Estimates, from a fitted model

For each compound: ML-estimated band gap E_g [electron volts]; ML-estimated volume per atom [Å³ per atom]
Li2Sn0.3Ti0.7O3 is 3.9, 9.13
Ag5Ba3In6Sb3Se19 is 1.5, 26.7
Ag3Rh3S8Si is 1.3, 18.15
CsB(TeO4)2 is 2.9, 14.85
MnSbS2I is 1.7, 25.4
K10Ge4Cd0.32Zn3.68S17 is 3.2, 25.6
Sr3Bi0.9752Sb0.0848N0.97O0.05 is 0.9, 28.4
EuZnAs0.7P0.3O is 0.9, 18.49
Ca3N4W is 2.8, 16.14
Ca2NiO6 is 1.5, 12.01
Ca2IrS4 is 1.3, 21.4
K4CdI6 is 4.1, 40.9
Rb3Sc0.97Cr0.03O6H6 is 4.5, 13.14
GaAs0.7N0.3 is 1.1, 18.80
Ga0.91Sb1.09Se0.3 is 0.64, 27.9
Ba2InSb0.52As0.48Se5 is 1.9, 29.4
CrBr2.8Cl0.2 is 1.6, 25.9
Eu2ZnGe2Se6O is 2.0, 25.3
Rb2V4Zn4O15 [C2/c] is 3.0, 15.68
Sr2Ni0.87Mg0.13WO6 is 3.2, 12.18
Nd0.8Al0.2As0.2P0.8 is 0.8, 23.8
La2Nd2Pd3I11 is 1.8, 35.0
C4H19Cs19Hg7N4S19 is 2.6, 24.8
Ge3HgTe8Tl2 is 0.8, 32.2
GeSe0.2S0.8 is 1.5, 21.0
Ba0.95Mn0.05PS3 is 3.6, 25.6
Rb0.2YTl0.8Te2 is 1.2, 34.3
Ag3Sb0.07As0.93S3 is 2.1, 21.2
K3ZrPt2Se11 [Cc] is 1.3, 26.7
Cs1.87K0.13AgBiBr6 is 2.1, 36.2
HfMgN2 is 2.6, 11.11
Pb1.94Rh0.06N2O7F2 is 3.3, 14.37